Surrogate-model predictions

monoclinic hafnium oxide, As_Hf–Sc_Hf complex by ML-predicted DFT-HSE06 → complex binding energy (neutral defects, positive if bound) 3.31 eV
4H-SiC in P63mc, interstitial C next to interstitial K by estimated DFT-HSE06 (remark: shallow levels aren't counted) → (1+/0) level relative to the valence band maximum 1.79 eV